{"compound": "Ag1 Au1 Li2", "space_group": "C2", "method": "ML-r²SCAN", "enthalpy of formation [eV atom⁻¹]": -0.35}
{"compound": "As5 Ca1 La4", "space_group": "Immm", "method": "ML-r²SCAN+rVV10", "enthalpy of formation [eV atom⁻¹]": -1.64}
{"compound": "As1 Be2 N3", "space_group": "Imm2", "method": "ML-HSE06", "enthalpy of formation [eV atom⁻¹]": -0.60}
{"compound": "SrTiSb2", "space_group": "I-42d", "method": "ML-r²SCAN", "enthalpy of formation [eV atom⁻¹]": -0.68}
{"compound": "Dy1 In12 Mg2 Ni6 Sr6", "space_group": "I4̄2m", "method": "ML-r²SCAN", "enthalpy of formation [eV atom⁻¹]": -0.38}
{"compound": "Mn1 Pt5", "space_group": "P6̄2m", "method": "ML-r²SCAN", "enthalpy of formation [eV atom⁻¹]": -0.27}
{"compound": "Be2TeSe", "space_group": "Cmmm", "method": "ML-HSE06", "enthalpy of formation [eV atom⁻¹]": -0.61}
{"compound": "In2 Pt1", "space_group": "Fddd", "method": "ML-r²SCAN", "enthalpy of formation [eV atom⁻¹]": -0.51}